According to ML-r²SCAN+U, monoclinic hafnium magnesium palladium oxide Hf₂Mg₂PdO₈ in Cc (absolute temperature 300 K) has an isochoric heat capacity Cv of 2.74 MJ/(m³ K).
At the ML-r²SCAN level, RaBiAlO4 in P21/m (at 300 K) shows an isochoric heat capacity Cv of 1.81 MJ/(m³ K).
At the ML-r²SCAN+rVV10 level, NaZnSb in F-43m (at 300 K) shows an isochoric heat capacity Cv of 1.67 MJ/(m³ K).
At the ML-r²SCAN+rVV10 level, orthorhombic GeS in Pnma (absolute temperature 300 K) shows an isochoric heat capacity Cv of 1.83 MJ/(m³ K).
At the ML-r²SCAN level, tetragonal As₄BeGe₂Mg in I-4 (absolute temperature 300 K) shows an isochoric heat capacity Cv of 1.67 MJ/(m³ K).
At the ML-r²SCAN level, orthorhombic BaMgO₄Si in Pnma (absolute temperature 300 K) shows an isochoric heat capacity Cv of 2.12 MJ/(m³ K).
According to ML-r²SCAN, CdUO4 in Cmmm (at 300 K) has an isochoric heat capacity Cv of 2.37 MJ/(m³ K).
According to ML-r²SCAN, monoclinic thorium oxide ThO₅ in P2₁/m (absolute temperature 300 K) has an isochoric heat capacity Cv of 2.34 MJ/(m³ K).
According to ML-r²SCAN, tetragonal barium copper fluoride BaCu₂F₈ in I-4 (absolute temperature 300 K) has an isochoric heat capacity Cv of 2.35 MJ/(m³ K).
According to ML-r²SCAN, trigonal ClHSi₂ in P3m1 (absolute temperature 300 K) has an isochoric heat capacity Cv of 1.34 MJ/(m³ K).
According to ML-r²SCAN+rVV10, monoclinic cadmium aluminum antimonide CdAl₃Sb₅ in P2/c (absolute temperature 300 K) has an isochoric heat capacity Cv of 1.29 MJ/(m³ K).
According to ML-r²SCAN, K3Yb(BO3)2 in Pnnm (at 300 K) has an isochoric heat capacity Cv of 2.07 MJ/(m³ K).
At the ML-r²SCAN level, monoclinic Ge₂O₇Rb₆ in P2₁/c (absolute temperature 300 K) shows an isochoric heat capacity Cv of 1.75 MJ/(m³ K).
According to ML-r²SCAN+U, monoclinic strontium magnesium fluoride SrMg₃F₁₂ in C2/c (absolute temperature 300 K) has an isochoric heat capacity Cv of 2.75 MJ/(m³ K).
At the ML-r²SCAN level, triclinic As₄Hg₃O₁₂TiZr in P-1 (absolute temperature 300 K) shows an isochoric heat capacity Cv of 2.01 MJ/(m³ K).
According to ML-r²SCAN+U, trigonal potassium manganese chromium fluoride KMnCrF₆ in P321 (absolute temperature 300 K) has an isochoric heat capacity Cv of 2.37 MJ/(m³ K).
According to ML-r²SCAN, orthorhombic KO₄PSr in Pnma (absolute temperature 300 K) has an isochoric heat capacity Cv of 2.10 MJ/(m³ K).
At the ML-r²SCAN level, tetragonal magnesium indium scandium sulfide MgInScS₄ in I-4 (absolute temperature 300 K) shows an isochoric heat capacity Cv of 1.45 MJ/(m³ K).
According to ML-r²SCAN, cubic cadmium scandium telluride CdSc₂Te₄ in Fd-3m (absolute temperature 300 K) has an isochoric heat capacity Cv of 1.26 MJ/(m³ K).
At the ML-r²SCAN+U level, triclinic Bi₃Fe₃O₁₃TiZn₂ in P-1 (absolute temperature 300 K) shows an isochoric heat capacity Cv of 2.57 MJ/(m³ K).
At the ML-r²SCAN level, tetragonal silver cadmium indium sulfide AgCd₂InS₄ in I-42m (absolute temperature 300 K) shows an isochoric heat capacity Cv of 1.54 MJ/(m³ K).
At the ML-r²SCAN level, tetragonal silver manganese tin sulfide Ag₂MnSnS₄ in I-4 (absolute temperature 300 K) shows an isochoric heat capacity Cv of 1.62 MJ/(m³ K).
According to ML-r²SCAN, cubic Ca₂S₇Sb₂ in Fd-3m (absolute temperature 300 K) has an isochoric heat capacity Cv of 1.61 MJ/(m³ K).
According to ML-r²SCAN, monoclinic HoLa₂O₆Sb in P2₁/c (absolute temperature 300 K) has an isochoric heat capacity Cv of 2.33 MJ/(m³ K).